Estimated by a model fitted to DFT

When Pm-3m LaSn3(100) on Pm-3m ScPt3(111) is calculated with ML-predicted r2SCAN+rVV10, the ideal work of separation (W_sep) is 2.77 J/m^2. We ran ML-predicted r2SCAN+rVV10 on Ag2BaS2(10-11) on PbS(100) and found that its ideal work of separation (W_sep) is 0.66 J/m^2. When MgAg(110) on Cu3VSe4(110) is calculated with ML-predicted r2SCAN+rVV10 (remark: this method failed a lab check: work of separation), the ideal work of separation (W_sep) is 1.06 J/m^2. When HfGe2(021) on HoTl(110) is calculated with ML-predicted r2SCAN+rVV10, the ideal work of separation (W_sep) is 2.01 J/m^2. We ran ML-predicted r2SCAN+rVV10 on TaAs2(20-1) on Ag(110) and found that its ideal work of separation (W_sep) is 1.71 J/m^2. When PdGe(101) on Pd7Se4(010) is calculated with ML-predicted r2SCAN+rVV10, the ideal work of separation (W_sep) is 2.31 J/m^2. We ran ML-predicted r2SCAN+rVV10 on Pm-3n Nb3Sn(110) on P42/nmc HfO2(100) (remark: this method failed a lab check: work of separation) and found that its ideal work of separation (W_sep) is 2.45 J/m^2. When VRh3(111) on AlB2(0001) is calculated with ML-predicted r2SCAN+rVV10, the ideal work of separation (W_sep) is 4.72 J/m^2. When Cu3Al(100) on Ti(0001) is calculated with ML-predicted r2SCAN+rVV10, the ideal work of separation (W_sep) is 3.95 J/m^2. When P4/mmm TiAl(110) on P-3m1 Pr2O2S(0001) is calculated with ML-predicted r2SCAN+rVV10 (remark: this method failed a lab check: work of separation), the ideal work of separation (W_sep) is 1.33 J/m^2. We ran ML-predicted r2SCAN+rVV10 on P42/n Nb3Si(100) on P4/nmm ZrSiSe(001) and found that its ideal work of separation (W_sep) is 1.8 J/m^2. We ran ML-predicted r2SCAN+rVV10 on Im-3m Cr(110) on I23 Bi12SiO20(110) (remark: this method failed a lab check: work of separation) and found that its ideal work of separation (W_sep) is 3 J/m^2. When InTe(110) on Si(110) is calculated with ML-predicted r2SCAN+rVV10 (remark: this method failed a lab check: work of separation), the ideal work of separation (W_sep) is 1.45 J/m^2. We ran ML-predicted r2SCAN+rVV10 on ScS(100) on Ti5Te4(110) and found that its ideal work of separation (W_sep) is 0.76 J/m^2. When GaP(100) on InGa3N4(010) [wurtzite (11-20)] is calculated with ML-predicted r2SCAN+rVV10, the ideal work of separation (W_sep) is 1.8 J/m^2. When Ti5Si3(0001) on Cu2GeTe3(101) is calculated with ML-predicted r2SCAN+rVV10, the ideal work of separation (W_sep) is 3.16 J/m^2.